# Output of a DFT surrogate for possibly hypothetical materials

Calculations on trigonal In2Hf3B4 [P-3m1, #164] with ML-r2SCAN yield an interband ε2 (1.25 eV) of 28.1. Calculations on tetragonal Ba2Ti6Ni7Ag3GeRh4 [P4/mmm, #123] with ML-r2SCAN yield a resistivity times mean free path along best axis of 16.0 ×10⁻¹⁶ Ω m². Calculations on rhombohedral InBi4K5TeS9 [R3m, #160] with ML-r2SCAN+rVV10 yield a density of 4.76 g/cm³. Calculations on P-3m1 TiTe2(0001) on P63mc AlN(11-20), fit 2 with ML-r2SCAN+rVV10 with HSE06 band edges (remark: this method failed a lab check) yield a hole barrier of 1.79 eV. Calculations on monoclinic Mg2Ca3Sr2N6 [P21, #4] (calculated at 300 K) with ML-r2SCAN yield a median free path (heat carriers) of 32.5 nm. With ML-r2SCAN+rVV10, we obtain for InOCl [Pmmn] (at 300 K) a lattice thermal conductivity (c) of 1.02 W/(m K). Calculations on tetragonal PdSc2Si2 [P4/mbm, #127] with ML-r2SCAN yield an interband ε2 (0.5 eV) of 32.7. Calculations on monoclinic K3Sb11S18 [C2/m, #12] (calculated at 300 K) with ML-r2SCAN yield a lattice thermal conductivity (c) of 0.52 W/(m K). With ML-r2SCAN, we obtain for hexagonal YMn4MgC2 [P-6m2, #187] a permittivity at 633 nm (ε2) of 17.5. With ML-r2SCAN+rVV10, we obtain for monoclinic SnSSe [C2/m, #12] an elastic constant (C11) of 23 GPa. Calculations on HfAg12P2S8Br10 [P21/m] with ML-r2SCAN shifted to the HSE06 gap yield a direct absorption at 589 nm of 0.0 per μm. With ML-r2SCAN+rVV10 shifted to the HSE06 gap, we obtain for orthorhombic RhLiK2Br6 [Pmc21, #26] an efficiency of an ideal solar cell 0.5 μm thick by direct absorption of 5.0 %. With ML-r2SCAN, we obtain for tetragonal NiCa2O2F2 [I4/mmm, #139] a vibrational free energy (600 K) of -75 meV/atom. Calculations on orthorhombic YGe3N5 [P212121, #19] with ML-r2SCAN yield a vibrational free energy (1000 K) of -178 meV/atom. Calculations on rhombohedral ordered Hg0.2Zn0.8Te [R3m, #160] with ML-r2SCAN+rVV10 shifted to the HSE06 gap yield a birefringence at long wavelengths of 0.041. Calculations on orthorhombic Pt5Hf3 [Ibam, #72] with ML-r2SCAN yield a states at Fermi level of 0.410 per eV per atom. With ML-r2SCAN, we obtain for Ti4VPt [C2/m] a log moment slope with log volume of 1.86. With ML-r2SCAN+rVV10, we obtain for orthorhombic GaLa3Si [Pnma, #62] a density of 5.85 g/cm³. Calculations on Mn(VO)2(PO4)2 [C2/m] with ML-r2SCAN+U yield a vibrational free energy (50 K) of 88.5 meV/atom. With ML-r2SCAN, we obtain for tetragonal PtMn2Zr3 [P4/mmm, #123] an elastic constant (C33) of 139 GPa. Calculations on tetragonal Pd3AgNb2Ta13Li [P4/mmm, #123] with ML-r2SCAN yield an interband ε2 (1.5 eV) of 33.5. With ML-r2SCAN+rVV10, we obtain for orthorhombic PtSc4Te3 [Cmmm, #65] an interband ε2 (1.25 eV) of 9.2. Calculations on orthorhombic VPa2Br3Cl18 [Cmm2, #35] with ML-r2SCAN+U+rVV10 yield a largest atomic moment of 1.42 μB. With ML-r2SCAN, we obtain for Yb2LuNbO6 [P21/c] a volume of 12.8 Å³ per atom.